Approximate values from a learned model for possibly hypothetical materials

[ML-HSE06] La2OS2 (001) (P21/c), from the bulk band edges: ionization potential (IP) = 6.04 eV